- Mg<sub>3</sub>CuHf<sub>2</sub> in P6<sub>3</sub>/mmc: ML-r²SCAN lowest volume plasmon energy E<sub>p</sub> 14.0 eV
- Zn<sub>2</sub>TiMg in Fm-3m: ML-r²SCAN lowest volume plasmon energy E<sub>p</sub> 13.8 eV
- TcFe in Cmme: ML-r²SCAN lowest volume plasmon energy E<sub>p</sub> 11.2 eV
- Ir<sub>5</sub>SiP<sub>2</sub> in Cm: ML-r²SCAN lowest volume plasmon energy E<sub>p</sub> 23.6 eV
- ZrGa3AgBi6Ir in I-4: ML-r2SCAN+rVV10 lowest volume plasmon energy E<sub>p</sub> 13.8 eV
- ZnCa<sub>2</sub>Sb in Amm2: ML-r2SCAN+rVV10 lowest volume plasmon energy E<sub>p</sub> 12.2 eV
- NiNbTi<sub>2</sub>N in P4/mmm: ML-r²SCAN lowest volume plasmon energy E<sub>p</sub> 13.8 eV
- RuCoTiSi in F-43m: ML-r²SCAN lowest volume plasmon energy E<sub>p</sub> 19.8 eV
- LaCu2In in Fm-3m: ML-r²SCAN lowest volume plasmon energy E<sub>p</sub> 12.5 eV
- Pt<sub>3</sub>PdNi<sub>2</sub> in P4/mmm: ML-r²SCAN lowest volume plasmon energy E<sub>p</sub> 23.6 eV
- Mn<sub>2</sub>HfC<sub>2</sub> in I4/mmm: ML-r²SCAN lowest volume plasmon energy E<sub>p</sub> 18.5 eV
- La<sub>3</sub>Cu<sub>4</sub>BMo<sub>3</sub>Ru<sub>2</sub> in Immm: ML-r²SCAN lowest volume plasmon energy E<sub>p</sub> 12.4 eV
- Hg<sub>3</sub>Au in Pm-3m: ML-r²SCAN lowest volume plasmon energy E<sub>p</sub> 8.2 eV
- ScB4 in P4/mbm: ML-r²SCAN lowest volume plasmon energy E<sub>p</sub> 15.3 eV
- Pt<sub>3</sub>IrCa<sub>2</sub>Si<sub>4</sub> in P-4m2: ML-r²SCAN lowest volume plasmon energy E<sub>p</sub> 18.1 eV
- Cu<sub>9</sub>Y<sub>2</sub>Ca in R-3m: ML-r²SCAN lowest volume plasmon energy E<sub>p</sub> 11.5 eV
- Al<sub>2</sub>RhV<sub>2</sub> in I4/mmm: ML-r²SCAN lowest volume plasmon energy E<sub>p</sub> 19.6 eV
- Hg<sub>4</sub>Ir in Im-3m: ML-r²SCAN lowest volume plasmon energy E<sub>p</sub> 9.7 eV
- Mg18Ga22Co3Ir3 in P-62m: ML-r²SCAN lowest volume plasmon energy E<sub>p</sub> 14.0 eV
- Al<sub>6</sub>In<sub>12</sub>Mg in Amm2: ML-r²SCAN lowest volume plasmon energy E<sub>p</sub> 12.0 eV
- La<sub>8</sub>Sb<sub>3</sub>Te<sub>4</sub>Se in R-3m: ML-r2SCAN+rVV10 lowest volume plasmon energy E<sub>p</sub> 1.3 eV
- Sc<sub>4</sub>As<sub>3</sub>S in R-3m: ML-r²SCAN lowest volume plasmon energy E<sub>p</sub> 16.8 eV
- Ba<sub>6</sub>Mg<sub>2</sub>ZnIn<sub>3</sub>P<sub>9</sub>Ir<sub>12</sub> in P3: ML-r²SCAN lowest volume plasmon energy E<sub>p</sub> 14.2 eV
- AuCuInCs<sub>2</sub> in P4mm: ML-r²SCAN lowest volume plasmon energy E<sub>p</sub> 6.3 eV
- CoCa<sub>2</sub>As<sub>2</sub> in C2/m: ML-r2SCAN+rVV10 lowest volume plasmon energy E<sub>p</sub> 15.4 eV
- AlRh<sub>2</sub>Mg<sub>3</sub>Y<sub>3</sub> in P-62m: ML-r²SCAN lowest volume plasmon energy E<sub>p</sub> 12.6 eV
- Pt<sub>3</sub>RhMg<sub>3</sub>Ge<sub>2</sub> in I-4m2: ML-r²SCAN lowest volume plasmon energy E<sub>p</sub> 16.7 eV
- Pt<sub>6</sub>V<sub>3</sub>Al<sub>12</sub>Y<sub>8</sub>Ca in P-6m2: ML-r²SCAN lowest volume plasmon energy E<sub>p</sub> 14.7 eV
- RuZrMn4 in I-4m2: ML-r²SCAN lowest volume plasmon energy E<sub>p</sub> 12.6 eV
- Ga<sub>8</sub>CuPd<sub>2</sub> in P-1: ML-r²SCAN lowest volume plasmon energy E<sub>p</sub> 14.4 eV
- RuYBaP in P4/nmm: ML-r2SCAN+rVV10 lowest volume plasmon energy E<sub>p</sub> 11.3 eV
- Rh<sub>3</sub>VSc<sub>4</sub> in Cmmm: ML-r²SCAN lowest volume plasmon energy E<sub>p</sub> 11.1 eV